Predictions of a model fitted to DFT for possibly hypothetical materials (not simulated directly):

We ran ML-r2SCAN+rVV10 with HSE06 band edges on MgSiAs2(110) [I-42d] contacted by Ag(111) [Fm-3m] (remark: this method failed a lab check) and found that its n-type Schottky barrier height is 0.80 eV.